This document contains no calculations or measurements, only machine-learned estimates of what each named method would give. Some random noise has been added.

For β-YF3-type YF3(010) coated with Y(0001), with 3.6 atoms of F per square nanometre at the boundary (remark: this method failed a lab check: a work of adhesion's change between two substrates), the ML-r2SCAN+rVV10 work of separation (relaxed, with the impurity staying on whichever surface gives the lower energy) is about 0.8 J/m².
With ML-HSE06, the neutral-pair binding energy (positive when the pair is more stable than its separate neutral parts) for Mn on the Ge sublattice adjacent to interstitial Co in SiGe (F-43m) is 2.0 eV.
As for zinc-blende GaAs with the N interstitial sitting right next to the Cr_Ga substitutional defect, the association energy (energy released on pairing, with all species neutral) with ML-HSE06 comes out at about 2.1 eV.
Using ML-HSE06, we find that the attachment energy (one extra neutral interstitial joining a neutral cluster, positive if bound) for an extra Cl atom between lattice sites added to the In4V complex in germanium is 3.85 eV.
The short answer is that the ML-r2SCAN interfacial segregation energy for the C_i defect at the buried interface of Ca5Ge3-covered Si(110) (remark: an idealized interface) is -2.1 eV.
Method: ML-r2SCAN; property: segregation energy (dopant energy at the best interface site minus that inside the semiconductor); structure: the Sn-on-Si substitution sitting between the WNi4 film and the Si(111) surface (remark: an idealized interface); value: about -0.7 eV.
Checked the ML-r2SCAN interface segregation energy (referenced to the dopant inside the semiconductor, negative if the best interface site attracts it) for the H_i defect at the interface that Ge(111) forms with ZrGe (FeB type) (remark: an idealized interface) and got -0.8 eV.
The ML-HSE06 value of the pair dissociation energy (energy needed to split the neutral pair into isolated neutral defects) for a complex of a vacancy left by a missing As atom and Zr occupying one Ga site at nearest-neighbour separation in InGaAs2 (P-4m2) is about 0.47 eV.
In this work, the interface segregation energy (referenced to the dopant inside the semiconductor, negative if the best interface site attracts it) for one Al atom in an interstitial position at the interface that Ge(001) forms with Rh2Sn (remark: an idealized interface) at the ML-r2SCAN level is -2.6 eV.
This section concerns the 1NN complex of H on the As sublattice with one S atom in an interstitial position in zinc-blende BAs, whose binding energy (separated minus paired, all defects neutral) in ML-HSE06 is about 5.6 eV.
We consider a film of Ta(110) on Ti5Si3(10-10) (Mn5Si3 structure) with S at an areal density of 5.3 nm^-2 at the interface (remark: this method has passed no lab check, and failed one on pairs that react), for which the ML-r2SCAN+rVV10 relaxed work of separation (cost per unit area of detaching the film, with the impurity on the more favourable face) is 2.21 J/m².
The predicted interfacial segregation energy for a single Sc interstitial located at the Si(111)/Cd boundary (remark: an idealized interface), using ML-r2SCAN, is -2.2 eV.
In the ML-HSE06 description of the nearest-neighbour configuration of Mg on the Ga sublattice and the Si_Ga substitutional defect in zinc-blende GaP, the pair binding energy (neutral charge states, negative if unbound) is 2.3 eV.
The ML-HSE06 pair binding energy (neutral charge states, negative if unbound) for a defect pair in monolayer MoTe2 with the Zr-on-Te substitution next to a single Fe adatom is 2.1 eV.
Based on ML-r2SCAN, the separation energy per unit area (after relaxation, impurity kept on the side that minimizes the energy) for the CuPd(110)/spinel-type ZnGa2O4(001) interface with N at a coverage of 1/2 ML (remark: not checked against measurements) is estimated at about 0.59 J/m².
The work of adhesion (energy per area to part the interface into relaxed surfaces, leaving the impurity where the energy is lower) obtained with ML-r2SCAN for the CoAl(110)/rutile-type TiO2(101) boundary decorated with 1.0e15 N atoms per square centimetre (remark: not checked against measurements) is 0.97 J/m2.
The value we adopt for the ML-r2SCAN film-substrate work of separation (including relaxation, with the impurity remaining on the surface where it is more stable) of the interface between Sb(0001) and monazite-type LaPO4(010) containing F at 0.88 monolayer coverage (remark: not checked against measurements) is 0.3 J/m2.
In this work, the interfacial segregation energy for a substitutional C atom at the junction of ScPt3 and Si(001) (remark: an idealized interface) at the ML-r2SCAN level is -0.7 eV.
